Surrogate-model predictions

SiC (P63mc), Be migration by the interstitial mechanism, 4H, charge 0 | ML-predicted HSE06 | migration barrier 1.77 eV